Approximate values: calculated results with some random noise added.

The approximate HSE06 number for the pair binding energy for neutral pair from neutral constituents (isolated defects minus complex) of the Al_Zn–Cl_Se pair in zinc blende ZnSe (remark: the host may rearrange around Al_Zn–Cl_Se(0)) is 0.40 eV.
What does approximate r²SCAN+rVV10 with HSE06 band edges give for the VBM of ZrNI relative to TeO2 of TeO2 on ZrNI (remark: this method failed a lab check: barrier for holes)? about 1.85 eV.
Next is Sb in place of As or P at the interface of In0.5Al0.5As on InP(001) (0.72×10¹⁴ per cm²), where approximate r2SCAN puts the band offset shift (In0.5Al0.5As − InP) at about 0.0 eV.
The entry for P21/c Ag2SiS3(001) on F-43m BP(100) records the approximate r²SCAN+rVV10 with HSE06 band edges VBM of Ag2SiS3 relative to BP as about -1.00 eV.
The Gibbs energy of GB segregation that approximate r2SCAN assigns to Ca in Ag at 400 K is -0.47 eV.
Within approximate HSE06, the pair binding energy for neutral pair from neutral constituents (isolated defects minus complex) for the Zr_Hf–O_i pair in ferroelectric orthorhombic hafnium dioxide comes to about -0.5 eV.
